solid solution of technetium in nickel at a temperature of 450 K / ML-r²SCAN / free energy of grain boundary segregation: -0.23 eV
solid solution of yttrium in silver at a temperature of 700 K / ML-r²SCAN / free energy of grain boundary segregation: -0.39 eV
solid solution of hafnium in gold at a temperature of 650 K / ML-r²SCAN / free energy of grain boundary segregation: -0.17 eV
solid solution of hafnium in tungsten at a temperature of 500 K / ML-r²SCAN / free energy of grain boundary segregation: -0.67 eV
Br in Cu at 650 K / ML-r²SCAN / free energy of grain boundary segregation: -1.13 eV
B in Ir at 750 K / ML-r²SCAN / free energy of grain boundary segregation: -1.62 eV
solid solution of germanium in palladium at a temperature of 550 K / ML-r²SCAN / free energy of grain boundary segregation: -0.61 eV
solid solution of mercury in silver at a temperature of 750 K / ML-r²SCAN / free energy of grain boundary segregation: -0.13 eV